Estimates, from a fitted model

For each compound: ML-estimated band-gap energy [eV]; ML-estimated bulk modulus B [gigapascals]; ML-estimated Debye temperature [K]; ML-estimated volume per atom V₀ [Å³]
SeAsCl: 2.19, 17.2, 166, 26.1
tantalum zinc silver selenide (TaZnAgSe4): 1.66, 30.6, 172, 24.8
Sr1.96SiMo0.04 (Pnma, no. 62): 1.08, 32.5, 241, 33.2
strontium yttrium iron telluride (Sr2YFeTe5): 0.39, 38.6, 186, 30.5
cadmium magnesium oxide (Cd0.67Mg0.33O): 3.09, 141, 411, 12.05
Zn5.73GaSn0.27O8: 3.09, 148, 434, 11.74
SnHIO3: 2.64, 35.8, 224, 16.70
lutetium praseodymium vanadium oxide (Lu0.6Pr0.4VO4): 3.45, 125, 392, 13.70